# Approximate values from a learned model for materials that may not exist

We ran ML-r2SCAN+rVV10 on As10B8Ga3Sb (space group R3, no. 146) and found that its conduction-band effective mass is 0.33 m0.